Predictions of a model fitted to DFT for known or invented materials:

When AsS4 (Pna21) is calculated with ML-r2SCAN+rVV10, the gap slope with pressure is -134 meV/GPa.
We ran ML-r2SCAN+rVV10 on the lanthanum iridium oxide La6IrO12 (R-3) and found that its magnetisation is 0.010 T.